A fitted model's guesses for possibly hypothetical materials (not calculations)

Compound  Symmetry  Case  Method  Remark  Result
crystalline Ta3AlC4 on amorphous Al2O3  -  -  ML-DFT-r2SCAN  a learned potential made the glass  W_sep (unrelaxed) 1.42 J/m²
NaInS₂  R-3m  at T = 300 K  ML-DFT-r2SCAN  -  κL (isotopically pure) 3.05 W/m·K
Bi3Mg on amorphous HfO2  -  -  ML-DFT-r2SCAN  a learned potential made the glass  W_sep (unrelaxed) 1.21 J/m²
amorphous B88N12 at 2.255 g/cm³  -  -  ML-DFT-r2SCAN  a learned potential made the glass  DC dielectric constant 14.1